orthorhombic K4Ta9Se16(101) (#44) / ML-LDA / work function 3.89 eV
tetragonal GdGaGe(100) (#109) / ML-r²SCAN+rVV10 / work function 4.03 eV
MgLa3 (Pm-3m), (111) surface / ML-r²SCAN / work function 3.20 eV
cubic CuPd5Se8(110) (#216) / ML-r²SCAN / work function 5.34 eV